compound, space group, system, functional, remark, result
SrZrₓGe₁₋ₓO₃ (x = 0.25)/LaAlₓSc₁₋ₓO₃ (x = 0.5) heterojunction on NdGaO₃(001), -, -, an ML model of a dielectric-dependent hybrid with spin–orbit coupling, this method failed a lab check, ΔEv (SrZr₀.₂₅Ge₀.₇₅O₃ relative to LaAl₀.₅Sc₀.₅O₃) -0.14 eV
Mg₃AuAg₂, "P4/mmm, no. 123", -, ML-r2SCAN, -, E_form -0.35 eV atom⁻¹
MgZn2Te3, Cc, (010) surface, ML-r2SCAN, -, ionization potential 5.67 eV
Li₂Cu₂Si₄O₁₁, "P1̄, no. 2", -, ML-r2SCAN, -, electron band mass 22.4 m₀
amorphous Si₀.₈₁Al₀.₁₉O₀.₈₉N₀.₆₇, -, -, ML-r²SCAN+rVV10, a learned potential made the glass, density (d) 2.77 g/cm3
Te34H28O16, P-1, -, ML-r²SCAN+rVV10, -, electron band mass 0.78 m₀
Ca₁₄ZnCr, "P6̄m2, no. 187", -, ML-r2SCAN, -, estimated bandgap 0.00 eV
"Ti₂AlN(0001) [P6₃/mmc] on top of ZnGa₂O₄(110) [Fd3̄m], coincidence cell 3", -, -, ML-r²SCAN+rVV10 with HSE06 band edges, this method failed a lab check, Ec − EF at the interface 0.44 eV
LaAg(SO₄)₂, "P3̄m1, no. 164", -, ML-HSE06, -, estimated bandgap 5.67 eV
Sr2Ta2O7, R3m, carriers: electrons, "ML-HSE06 with spin-orbit coupling where it matters, over all directions", -, electron band mass 0.93 m₀
In₀.₃₁₂₅Al₀.₆₈₇₅As₀.₈₁₂₅P₀.₁₈₇₅/AlP heterojunction on Al₀.₇₅Ga₀.₂₅As(001), -, -, ML-HSE06 with spin–orbit coupling, this method failed a lab check, ΔEv (In₀.₃₁₂₅Al₀.₆₈₇₅As₀.₈₁₂₅P₀.₁₈₇₅ relative to AlP) 0.53 eV
amorphous SiO₂-Al₂O₃-ZnO (molar ratio 78.3:8.7:13), -, -, ML-r²SCAN with HSE06's shift, a learned potential made the glass; this method failed a lab check, estimated Tauc band gap 5.62 eV
crystalline Pt3VC4 on amorphous HfO2 with 7 O/nm² between them, -, -, ML-r2SCAN, a learned potential made the glass, unrelaxed W_sep 2.74 J/m²
LiAl₉V₂Pt₃Rh₆, "Fmmm, no. 69", -, ML-PBEsol, -, E_form -0.84 eV atom⁻¹
LuGaHfO₅, "P2/m, no. 10", -, ML-r2SCAN, -, E_form -3.27 eV atom⁻¹
amorphous Ge24As19Se57, -, -, ML-r²SCAN+rVV10, a learned potential made the glass, formation energy -0.13 eV atom⁻¹
Ho₅CuS₄ (101) surface, "C2/m, no. 12", -, ML-r2SCAN, -, surface energy γ 0.85 J/m²
Ca3Sc2ZrAs6, C2/m, -, ML-HSE06, -, estimated bandgap 0.00 eV
MnAu₃Sn₄, "Cmce, no. 64", -, ML-r2SCAN, -, ωp 4.22 eV
ML PdS₂ contacted by Sn(101), -, -, ML-r²SCAN+rVV10 with HSE06 band edges, this method failed a lab check, Ec − EF at the interface 0.49 eV
Cu₅Pd, "P3̄m1, no. 164", -, ML-r2SCAN, -, shear elastic modulus 55 GPa
Ag₂MgSiS₄, "Pmn2₁, no. 31", -, ML-r2SCAN, -, effective mass of holes 1.29 m₀
amorphous ZnO-WO₃-In₂O₃ (molar ratio 65.6:28.6:5.8), -, -, ML-r²SCAN+rVV10, a learned potential made the glass, density (d) 6.19 g/cm3
B₁₅H₁₄INO, "P2₁, no. 4", -, ML-r²SCAN+rVV10, -, effective mass of holes 12.7 m₀